Na₂S₅(110)/ZnO(112̄0) was studied in ML-r²SCAN+rVV10 with HSE06 band edges, where its valence band offset (Na₂S₅ relative to ZnO) equals 0.95 eV.